Estimated by a model fitted to DFT

Q: What does estimated HSE06 give for the C interstitial directly beside a single Ga atom replacing Ge in alpha-Ge?
A: The binding energy (positive if they attract) (Fermi level at mid-gap) is 0.5 eV.

Task: estimate the ML-estimated HSE06 result for the nearest-neighbour configuration of one Na atom in place of a host Hf atom and an interstitial C atom in polar orthorhombic HfO2.
Answer: binding energy (positive if they attract) (Na_Hf(-3) + C_i(+4) → Na_Hf–C_i(+1)) 3.7 eV

Q: What does ML-r2SCAN give for Mo substituting C and migrating via a C vacancy with charge -1 in SiC (P63mc) (4H)?
A: The long-range migration barrier is 4.01 eV.

Task: estimate the estimated HSE06 result for a single Sr atom replacing Sn and a vacancy left by a missing O atom side by side in rutile SnO2.
Answer: pair binding energy (Sr_Sn(0) + v_O(+2) → Sr_Sn–v_O(+2)) 1.25 eV